Estimates from a network trained on simulations for possibly hypothetical materials

ML-DFT-r2SCAN run on amorphous Sb88Al12 oxide (remark: a learned potential made the glass) finished: predicted energy gap including band tails = 2.42 eV
ML-DFT-HSE06 run on Si0.54Al0.33Sr0.13O1.057N0.432 glass (remark: a learned potential made the glass) finished: predicted energy gap including band tails = 4.43 eV
ML-DFT-HSE06 run on amorphous Ti62Al38 oxide (remark: a learned potential made the glass) finished: predicted energy gap including band tails = 4.01 eV
ML-DFT-HSE06 run on As8Sb30Te25Se37 glass (remark: a learned potential made the glass) finished: predicted electronic gap not counting tail states = 1.52 eV
ML-DFT-r2SCAN run on (SiO2)0.64(MgO)0.36 glass (remark: a learned potential made the glass) finished: predicted energy gap including band tails = 4.35 eV
ML-DFT-r2SCAN run on (Al2O3)0.724(GeO2)0.19(TiO2)0.086 glass (remark: a learned potential made the glass) finished: predicted energy gap including band tails = 3.47 eV
ML-DFT-HSE06 run on Si18Sb5Te4S73 glass (remark: a learned potential made the glass) finished: predicted electronic gap not counting tail states = 2.75 eV
ML-DFT-HSE06 run on amorphous Sc61Si39 oxynitride with 24% N (remark: a learned potential made the glass) finished: predicted energy gap including band tails = 4.24 eV
ML-DFT-r2SCAN run on amorphous Mg60Si40 oxynitride with 5% N (remark: a learned potential made the glass) finished: predicted energy gap including band tails = 3.70 eV
ML-DFT-r2SCAN run on Ta0.55Mg0.25Si0.2O1.256N0.513 glass (remark: a learned potential made the glass) finished: predicted energy gap including band tails = 2.68 eV
ML-DFT-HSE06 run on Ge18Si12S70 glass (remark: a learned potential made the glass) finished: predicted electronic gap not counting tail states = 3.25 eV
ML-DFT-HSE06 run on Ga4Ge44Se25S27 glass (remark: a learned potential made the glass) finished: predicted electronic gap not counting tail states = 2.04 eV